Within ML-r2SCAN+rVV10, Ca4Te3Se [P-4m2] (at 300 K) is found to have an isotopically pure κph of 2.80 W/m·K.

Within ML-r2SCAN+D4, LiLa₅Si₅B₂N₁₀O₆ [P1̄, #2] (temperature: 300) is found to have a directionally averaged lattice thermal conductivity κl at 300 K for a monoisotopic composition (Peierls–Boltzmann equation, r2SCAN) of 3.01 W/m·K.

silver indium tungstate [P6̄2m, #189] (T = 300 K) was studied in ML-r2SCAN+U, where its isotopically pure κph equals 2.09 W/m·K.

Within ML-r²SCAN, neodymium ruthenate [P1̄, #2] (temperature: 300) is found to have a directionally averaged lattice thermal conductivity κl at 300 K for a monoisotopic composition (Peierls–Boltzmann equation, r2SCAN) of 3.6 W/m·K.

Within ML-r2SCAN+rVV10, InAsO₃ [P2₁/c, #14] (T = 300 K) is found to have an isotopically pure κph of 4.6 W/m·K.

strontium calcium yttrium oxide (SrCa₂Y₆O₁₂) [P6̄, #174] was studied in ML-r²SCAN, where its directionally averaged lattice thermal conductivity κl at 300 K for a monoisotopic composition (Peierls–Boltzmann equation, r2SCAN) equals 2.48 W/m·K.

intermetallic CsRbAu₂ [Fm3̄m, #225] was studied in ML-r²SCAN, where its directionally averaged lattice thermal conductivity κl at 300 K for a monoisotopic composition (Peierls–Boltzmann equation, r2SCAN) equals 0.47 W/m·K.

Within ML-r²SCAN, bismuth chromium oxide (Bi₆CrO₁₂) [R3̄, #148] is found to have a directionally averaged lattice thermal conductivity κl at 300 K for a monoisotopic composition (Peierls–Boltzmann equation, r2SCAN) of 1.33 W/m·K.

Within ML-r²SCAN, Sr2ZnSnO5 [P63/mmc] is found to have a directionally averaged lattice thermal conductivity κl at 300 K for a monoisotopic composition (Peierls–Boltzmann equation, r2SCAN) of 4.0 W/m·K.

Within ML-r2SCAN+U, ZrMn4Pd2F20 [P21/m] (at 300 K) is found to have an isotopically pure κph of 1.76 W/m·K.

lanthanum beryllium scandium sulfide (La₃BeScS₇) [P6₃, #173] was studied in ML-r²SCAN, where its directionally averaged lattice thermal conductivity κl at 300 K for a monoisotopic composition (Peierls–Boltzmann equation, r2SCAN) equals 2.10 W/m·K.

barium hafnium oxide (Ba₃Hf₂O₇) [I4/mmm, #139] (T = 300 K) was studied in ML-r²SCAN, where its isotopically pure κph equals 4.4 W/m·K.

Within ML-r²SCAN, C₁₄H₁₇N₅ [Cmmm, #65] is found to have a directionally averaged lattice thermal conductivity κl at 300 K for a monoisotopic composition (Peierls–Boltzmann equation, r2SCAN) of 1.82 W/m·K.

Within ML-r²SCAN, lanthanum silver aluminum sulfide (La₃AgAl₂S₈) [I4̄2d, #122] (temperature: 300) is found to have a directionally averaged lattice thermal conductivity κl at 300 K for a monoisotopic composition (Peierls–Boltzmann equation, r2SCAN) of 0.74 W/m·K.

Within ML-r2SCAN+rVV10, gallium platinum selenide (Ga₂PtSe₄) [P4/nnc, #126] is found to have a directionally averaged lattice thermal conductivity κl at 300 K for a monoisotopic composition (Peierls–Boltzmann equation, r2SCAN) of 7.0 W/m·K.

Within ML-r²SCAN, strontium tin oxide (Sr₂Sn₃O₈) [C2/m, #12] (T = 300 K) is found to have an isotopically pure κph of 9.2 W/m·K.